# Surrogate-model predictions

SrGa2P4O14 (#2) by ML-r²SCAN => band strength A of the most intense IR absorption 2446 km/mol
Bi2CaSbO6 (#14) by ML-r²SCAN => magnetic moment 0.001 μ_B/atom
Cr2GaH3Cl6 (P41) by ML-r²SCAN+rVV10 shifted to the HSE06 gap => direct optical absorption coefficient α at λ = 589 nm 0.0 per μm
zinc tin phosphide (#122), point defect N_P, at the defect's most favorable μ limit by ML-r²SCAN with HSE06 band edges (remark: further charges may be stable) => E_form at the VBM (q = -1) 3.55 eV